Surrogate-model predictions

* TaB(010) grown on CaF2(111): surrogate r²SCAN+rVV10 (remark: this method failed a lab check: work of separation) interface separation energy 1.1 J m⁻²
* SrH2(001) grown on InN(11-20): surrogate r²SCAN+rVV10 interface separation energy 1.2 J m⁻²
* ThN(111) grown on BP(111)B: surrogate r²SCAN+rVV10 (remark: this method failed a lab check: work of separation) interface separation energy 3 J m⁻²
* P63/mmc Zr(10-11) on Cmcm V2B3(010): surrogate r²SCAN+rVV10 interface separation energy 5.1 J m⁻²
* Pt(100) grown on YB4(100): surrogate r²SCAN+rVV10 interface separation energy 4 J m⁻²
* trigonal GeO2(10-10) grown on KBrO3(11-20): surrogate r²SCAN+rVV10 interface separation energy 1.1 J m⁻²
* Mo2N(100) grown on CoSn(10-10): surrogate r²SCAN+rVV10 interface separation energy 2.8 J m⁻²
* Pa-3 PdSb2(111) on Pm-3m HoTl(111): surrogate r²SCAN+rVV10 interface separation energy 2.7 J m⁻²